# Properties predicted by machine learning (not calculations)

We ran ML-HSE06+SOC on GaAs0.9375Sb0.0625/Al0.625Ga0.375As0.6875Sb0.3125 on GaSb(001) (remark: this method failed a lab check) and found that its conduction band discontinuity ΔEc (positive if higher in Al₀.₆₂₅Ga₀.₃₇₅As₀.₆₈₇₅Sb₀.₃₁₂₅) is 0.79 eV.
When Sr vacancy migration in triclinic SrMo(AsO₄)₂ [#2] (ion charge: 2, path: the easiest) is calculated with ML-r2SCAN+U on a learned potential's paths, the migration energy barrier is 2.10 eV.
We ran ML-r2SCAN+rVV10 on amorphous B36Si45N19 at 2.460 g/cm³ (remark: a learned potential made the glass) and found that its Young's modulus is 166 GPa.
We ran ML-r2SCAN+rVV10 on triclinic C₁₅H₁₃BrN₂ [#2] and found that its K0 is 11.4 GPa.
When the AgCl(100)/Bi₂Sn₂O₇(110) heterojunction is calculated with ML-r2SCAN+rVV10 with HSE06 band edges, the valence band discontinuity ΔEv (positive if higher in AgCl) is 1.20 eV.
We ran ML-r2SCAN with hybrid band edges on the interface between Zr₀.₅Ti₀.₅O₁.₇₁N₀.₁₉ and Ga₂AsSb (remark: a learned potential made the glass; this method failed a lab check) and found that its electron injection barrier is 1.18 eV.
We ran ML-HSE06+SOC on Si0.6875Ge0.3125/AlAs0.0625P0.9375 on Si(001) (remark: this method failed a lab check) and found that its valence band discontinuity ΔEv (positive if higher in Si₀.₆₈₇₅Ge₀.₃₁₂₅) is 0.98 eV.
When K3GdV2O8 [P-3m1] is calculated with ML-DFT-r2SCAN, the high-frequency relative permittivity is 3.17.
When Ba3ZnSb2O9 [C2/c] is calculated with ML-DFT-HSE06, the high-frequency relative permittivity is 3.81.
We ran ML-r2SCAN+rVV10 on rhombohedral zirconium ruthenium osmium silicide (Zr₂Ru₃OsSi₂) [#160] and found that its formation energy from the elements is -0.73 eV/atom.
When interstitial H in MgGa2SnO6 [Pna21] is calculated with an ML model of the study of a defect (r2SCAN+rVV10, against HSE06's band edges) (remark: further charges may be stable), the E_form (mid-gap Fermi level, growth conditions favoring the defect) is -0.25 eV.
We ran ML-r2SCAN+rVV10 on bilayer VSe2Cl2 (remark: this method failed a lab check) and found that its W_sep is 0.232 J/m².
We ran ML-r2SCAN+rVV10 on a stack of two CrCuP₂Ge₆ monolayers (remark: this method failed a lab check) and found that its W_sep is 0.388 J/m².
When hexagonal nickel (101̄1) [#194] is calculated with ML-DFT-r2SCAN, the work function Φ is 4.77 eV.
We ran ML-DFT-r2SCAN on monoclinic indium zirconium nitride (In₂Zr₂N₃) [#12] and found that its K0 is 113 GPa.
When the (11-22) surface of UPtGa [P-62m] is calculated with ML-DFT-r2SCAN, the E_surf is 1.43 J/m².
We ran ML-DFT-r2SCAN on trigonal RbCd(CO₃)F [#156] and found that its electronic dielectric permittivity εel (r2SCAN meta-GGA) is 2.55.
When Nb on Th's site in CaThP2 [R-3m] (in the growth that favours it most) is calculated with ML-r2SCAN with HSE06 band edges (remark: further charges may be stable), the formation energy ΔEf with the Fermi level at the center of the bandgap is 1.34 eV.
We ran ML-r2SCAN+rVV10 on triclinic C₄H₁₂BSr [#2] and found that its G is 6.7 GPa.
When Sr incorporated on the O sublattice (SrO) in hexagonal Ra₃(BO₃)As [#194] (under the most favorable growth conditions for the defect) is calculated with ML-r2SCAN with HSE06 band edges (remark: further charges may be stable), the formation energy ΔEf with the Fermi level at the center of the bandgap is 3.23 eV.
When a neutral Gd vacancy in GdTa7O19 [P-6c2] (Gd-rich) is calculated with ML-DFT-r2SCAN, the E_form is 14.42 eV.
When RuPtGaBi [Pmmm] is calculated with ML-DFT-r2SCAN, the Drude plasma energy ħΩ_p is 4.95 eV.
We ran ML-DFT-r2SCAN on Rh3Se8 on AlGaSb2(001) and found that its interface energy E_int is 0.17 J/m².
We ran ML-DFT-HSE06 on orthorhombic yttrium silver gold selenide (Y₂AgAuSe₄) [#44] and found that its predicted band gap Eg is 1.29 eV.